Estimated by a model fitted to DFT

Task: estimate the surrogate HSE06 result for an oxygen vacancy beside a zinc atom occupying an aluminum site in θ-Al2O3.
Answer: neutral complex dissociation energy 3.49 eV

Q: What does ML-predicted HSE06 give for an interstitial Be atom immediately neighbouring Cu on the Hf sublattice in monoclinic HfO2 [P21/c] (remark: shallow levels aren't counted)?
A: The (-1/-3) level measured from the valence band maximum is 5.24 eV.

Task: estimate the estimated HSE06 result for As on the Ti site paired with a Ti vacancy in charge state -3 in TiO2 (rutile).
Answer: migration enthalpy 2.16 eV

Task: estimate the estimated r2SCAN result for Se migration by the interstitial mechanism in ZrO2 [P21/c] (monoclinic, charge +6).
Answer: rate-limiting migration barrier 2.6 eV

Q: What does estimated HSE06 give for Ga on the Zr site paired with substitutional Ge on the Hf sublattice in HfZrO4 [Pc] (an ordered alloy)?
A: The binding energy when E_F lies at the conduction band's bottom is -0.39 eV.

Task: estimate the surrogate HSE06 result for a single N atom replacing O adjacent to Si on the Sn sublattice in rutile SnO2 [P42/mnm] (remark: shallow levels aren't counted).
Answer: +4/+3 ionization level above the VBM 0.82 eV

Task: estimate the ML-r2SCAN result for Ta_C + V_C complex [+1] in SiC [F-43m] (3C).
Answer: activation energy for migration 5.8 eV

Task: estimate the surrogate HSE06 result for Hf on Ga's site next to Sb on Ga's site in wurtzite GaN [P63mc] (remark: shallow levels aren't counted).
Answer: position of the +2/+1 level above the VBM 2.96 eV

Q: What does estimated HSE06 give for an interstitial F atom next to a single Na interstitial in diamond cubic Si [Fd-3m]?
A: The binding energy (positive if they attract) (F_i(-1) + Na_i(+1) → F_i–Na_i(0)) is 0.82 eV.

Q: What does ML-predicted HSE06 give for Sb on B's site next to Zn on B's site in zinc-blende BAs (remark: shallow levels aren't counted)?
A: The E(+1/0) − E_VBM is 1.45 eV.

Q: What does ML-HSE06 give for the 1NN complex of interstitial Fe with P substituting for O in hafnon, HfSiO4 (remark: shallow levels aren't counted)?
A: The (+2/+1) level measured from the valence band maximum is 2.5 eV.

Q: What does estimated r2SCAN give for interstitial As diffusion in Y2O3 [Ia-3] (bixbyite, charge +1)?
A: The migration energy is 1.11 eV.

Q: What does estimated HSE06 give for the F interstitial with Y on the In sublattice as its nearest neighbour in zinc-blende InP?
A: The energy gain upon Y_In(0) + F_i(+1) → Y_In–F_i(+1) is 0.37 eV.

Q: What does surrogate HSE06 give for N on interstitial sites in charge state +3 in rhombohedral LaAlO3?
A: The migration barrier is 1.19 eV.

Task: estimate the ML-HSE06 result for interstitial Cl beside a V_O vacancy in bixbyite In2O3.
Answer: fixed-charge binding energy for v_O(+1) + Cl_i(+1) + e⁻ → v_O–Cl_i(+1) 0.61 eV

Q: What does ML-estimated HSE06 give for C on Si's site next to interstitial Li in beta-Si3N4 [P63/m] (remark: shallow levels aren't counted)?
A: The -1/-3 level relative to the VBM is 4.8 eV.